Estimates, from a fitted model

# ML-estimated work function [eV]; ML-estimated melting temperature [K]
BaRh: 2.2, 1200
fluorine: 6.5, 78
Tl3S3Bi: 4.5, 710
LuSn2 (#63): 4.1, 1300
HoP6 (#221): 4.3, 1200
ZnCu0.95Sn0.05SeF: 5.5, 1100
Ba2YPN4 (#31): 3.1, 1800
Ce0.2La0.8B6.2: 2.4, 3000